Output of a DFT surrogate for known or invented materials:

ML-r²SCAN gives the (105) surface of AgInI2 (I4/mcm) an ionisation energy of 5.26 eV.
ML-HSE06 predicts that Te_i in ordered CdTe0.5S0.5 (P-1) (remark: further charges may be stable) has a (0/+) CTL above the VBM of 0.46 eV.
ML-r2SCAN+rVV10 predicts that GdSbTe3 (Pnma) (temperature: 300) has an average lattice thermal conductivity κL at 300 K without isotope scattering (Boltzmann transport equation, r2SCAN) of 0.89 W m-1 K-1.
ML-HSE06+SOC gives the interface of InAs0.1875P0.8125 with In0.4375Al0.5625As0.5Sb0.5, strained to GaSb (001) (remark: this method failed a lab check) a valence-band edge of InAs0.1875P0.8125 above that of In0.4375Al0.5625As0.5Sb0.5 of -0.28 eV.
ML-r²SCAN gives Ca16Sb3PSe8Cl4 (Pnma) a hole effective mass mh* of 0.72 mₑ.
ML-HSE06+SOC predicts that In0.1875Ga0.8125As0.375P0.625/AlSb on AlAs0.5Sb0.5(001) (remark: this method failed a lab check) has a conduction-band edge of AlSb above that of In0.1875Ga0.8125As0.375P0.625 of 0.58 eV.
ML-HSE06 gives Y2CaPdO6 (P21/c) a predicted VBM–CBM gap of 3.51 eV.
ML-PBEsol+SOC predicts that BaIrGa (P1) has an electron-phonon resistivity at 300 K of 94 micro-ohm cm.